Estimates for ideal, clean interfaces

γ′-Cu<sub>3</sub>Al(100) on a 4H SiC(10-10) substrate / ML-predicted r²SCAN+rVV10 (remark: this method failed a lab check: work of separation) / work of separation (WoS) 2.76 J/m2
Pa-3 PdAs2(100) on Pm-3m NbO(100) / ML-predicted r²SCAN+rVV10 / work of separation (WoS) 3.12 J/m2
B2 VTc(100) on a rhombohedral NaRhO<sub>2</sub>(10-14) substrate / ML-predicted r²SCAN+rVV10 (remark: this method failed a lab check: work of separation) / work of separation (WoS) 4.83 J/m2
hexagonal LaBr<sub>3</sub>(11-20) on a cubic InSb(100) substrate / ML-predicted r²SCAN+rVV10 / work of separation (WoS) 0.29 J/m2
Fm-3m Ir2P(111) on Cmcm InI(010) / ML-predicted r²SCAN+rVV10 (remark: this method failed a lab check: work of separation) / work of separation (WoS) 1.2 J/m2
cubic Ca(100) on a rhombohedral MgB<sub>9</sub>N(0001) substrate / ML-predicted r²SCAN+rVV10 (remark: this method failed a lab check: work of separation) / work of separation (WoS) 1.47 J/m2
Pnma GeS(001) on F-43m BeSe(100) / ML-predicted r²SCAN+rVV10 / work of separation (WoS) 0.43 J/m2
rutile IrO<sub>2</sub>(100) on a hexagonal BN(0001) substrate / ML-predicted r²SCAN+rVV10 (remark: this method failed a lab check: work of separation) / work of separation (WoS) 0.41 J/m2